# Approximate values from a learned model (not calculations)

Calculations on tetragonal AgNaWO2F4 (space group P4/nmm) with ML-r²SCAN yield an estimated E_g of 2.63 eV.

Calculations on cubic Cs2TiF6 (space group Fm-3m) with ML-r²SCAN yield a m_e* of 39 m₀.

With ML-r2SCAN and r2SCAN+rVV10, we obtain for orthorhombic Rb2TeS2 (space group Immm) a low-frequency dielectric constant of 8.6.

With ML-r²SCAN, we obtain for monoclinic Al3V3Cr4GaNiRu4 (space group C2/m) a bulk modulus B_0 of 185 GPa.